Output of a DFT surrogate for known or invented materials:

Task: estimate the ML-r2SCAN result for amorphous Fe37Ir16Mo5N42 (remark: a learned potential made the glass).
Answer: formation energy 0.0 eV atom⁻¹

Task: estimate the ML-r2SCAN+rVV10 result for amorphous Hf53Y47 oxynitride with 50% N (remark: a learned potential made the glass).
Answer: formation energy -2.7 eV atom⁻¹

Task: estimate the ML-r2SCAN+rVV10 result for amorphous B0.71Si0.25Al0.04O1.625 (remark: a learned potential made the glass).
Answer: formation energy -2.7 eV atom⁻¹

Task: estimate the ML-r2SCAN result for amorphous B10Ta76Ti14 (remark: a learned potential made the glass).
Answer: formation energy 0.1 eV atom⁻¹

Q: What does ML-r2SCAN+rVV10 give for amorphous Hf0.52Ti0.34Nb0.14O2.07 (remark: a learned potential made the glass)?
A: The formation energy is -3.5 eV atom⁻¹.

Task: estimate the ML-r2SCAN+rVV10 result for amorphous Ga0.45Zr0.3Si0.25O1.775 (remark: a learned potential made the glass).
Answer: formation energy -2.8 eV atom⁻¹

Task: estimate the ML-r2SCAN+rVV10 result for amorphous B39C33Hf22O6 (density 2.655 g/cm³) (remark: a learned potential made the glass).
Answer: formation energy -0.4 eV atom⁻¹

Q: What does ML-r2SCAN give for amorphous B6Fe45W32Y17 (remark: a learned potential made the glass)?
A: The formation energy is 0.3 eV atom⁻¹.

Q: What does ML-r2SCAN+rVV10 give for amorphous Sn0.37Nb0.27Ga0.2In0.16O1.955 (remark: a learned potential made the glass)?
A: The formation energy is -2.1 eV atom⁻¹.

Q: What does ML-r2SCAN+rVV10 give for amorphous MgLaOxNy (Mg:La = 64:36, O:N = 53:47) (remark: a learned potential made the glass)?
A: The formation energy is -2.0 eV atom⁻¹.

Task: estimate the ML-r2SCAN+rVV10 result for amorphous Ga0.33Sn0.34Zn0.28Mg0.05O1.505 (remark: a learned potential made the glass).
Answer: formation energy -1.8 eV atom⁻¹

Q: What does ML-r2SCAN+rVV10 give for amorphous Zr0.66Si0.21La0.13O1.935 (remark: a learned potential made the glass)?
A: The formation energy is -3.5 eV atom⁻¹.

Task: estimate the ML-r2SCAN+rVV10 result for amorphous Si57Co39Pb4 oxynitride with 18% N (remark: a learned potential made the glass).
Answer: formation energy -2.2 eV atom⁻¹

Q: What does ML-r2SCAN+rVV10 give for amorphous Ti0.4Ba0.35Nb0.25O1.775 (remark: a learned potential made the glass)?
A: The formation energy is -3.3 eV atom⁻¹.

Task: estimate the ML-r2SCAN+rVV10 result for amorphous Co38Ta62 (density 1.477 g/cm³) (remark: a learned potential made the glass).
Answer: formation energy 0.1 eV atom⁻¹

Task: estimate the ML-r2SCAN+rVV10 result for amorphous S82Se14W4 (remark: a learned potential made the glass).
Answer: formation energy 0.0 eV atom⁻¹

Q: What does ML-r2SCAN+rVV10 give for amorphous Si0.82Sr0.18O1.82 (remark: a learned potential made the glass)?
A: The formation energy is -3.0 eV atom⁻¹.

Task: estimate the ML-r2SCAN+rVV10 result for amorphous Zr0.43Ti0.42Hf0.15O2 (remark: a learned potential made the glass).
Answer: formation energy -3.5 eV atom⁻¹

Task: estimate the ML-r2SCAN+rVV10 result for amorphous Ge38Ga36In26 oxide (remark: a learned potential made the glass).
Answer: formation energy -1.8 eV atom⁻¹

Task: estimate the ML-r2SCAN+rVV10 result for amorphous Sn0.39Sr0.34Al0.27O1.525 (remark: a learned potential made the glass).
Answer: formation energy -2.6 eV atom⁻¹

Task: estimate the ML-r2SCAN+rVV10 result for amorphous Ga0.54Zn0.24Sn0.22O1.49 (remark: a learned potential made the glass).
Answer: formation energy -1.9 eV atom⁻¹

Q: What does ML-r2SCAN+rVV10 give for amorphous Se6Te94 (remark: a learned potential made the glass)?
A: The formation energy is 0.1 eV atom⁻¹.

Task: estimate the ML-r2SCAN+rVV10 result for amorphous Hf0.53Si0.28Zr0.19O2 (remark: a learned potential made the glass).
Answer: formation energy -3.5 eV atom⁻¹

Task: estimate the ML-r2SCAN+rVV10 result for amorphous Si60Al20P20 oxide (remark: a learned potential made the glass).
Answer: formation energy -2.9 eV atom⁻¹